Properties predicted by machine learning for known or invented materials (not first-principles results)

Calculations on Co3 Te4 Zn1 in P-43m (T = 300 K) with ML-r²SCAN yield an isotopically pure lattice thermal conductivity of 10.9 W/(m K). With ML-r²SCAN, we obtain for Zr3Ag on amorphous Al2O3 (remark: a learned potential made the glass; this method failed a lab check) an effective work function of 3.72 eV.